# A fitted model's guesses for possibly hypothetical materials (not calculations)

[ML-hybrid DFT (HSE06)] BaSi2F8 (C2): ε∞ = 2.03
[ML-r2SCANh] As₈Ca₃Sn₄Sr (P-1, no. 2): ε∞ = 10.7
[ML-DFT (r2SCAN)] AlBr₂I (P3₁12, no. 151): high-frequency dielectric constant ε∞ (r2SCAN) = 3.35
[ML-hybrid DFT (HSE06)] Al₂S₆Sr₃ (C2/c, no. 15): ε∞ = 4.24
[ML-hybrid DFT (HSE06)] CuGeInS₄ (I-4, no. 82): ε∞ = 5.94
[ML-HSE06, on the structure from r2SCAN+U] Fe₃Ni₄O₂S₁₈Sb₆ (P4₂/mnm, no. 136): ε∞ = 8.8
[ML-DFT (r2SCAN)] Au₂B₂GeMg₃O₁₂ (C2/c, no. 15): high-frequency dielectric constant ε∞ (r2SCAN) = 5.01
[ML-DFT (r2SCAN)] Ba4Sr2La3Nb3N12 (P4/mmm): high-frequency dielectric constant ε∞ (r2SCAN) = 6.78
[ML-r2SCAN and HSE06] As₂MgO₈Zn₂ (P-1, no. 2): ε∞ = 2.99
[ML-hybrid DFT (HSE06)] Al₃LaO₇Ra (Cmm2, no. 35): ε∞ = 3.05
[ML-DFT (r2SCAN)] S₃Si₂ (P-31m, no. 162): high-frequency dielectric constant ε∞ (r2SCAN) = 5.07
[ML-hybrid DFT (HSE06)] Ag₉NO₁₁Si₂ (P1, no. 1): ε∞ = 4.25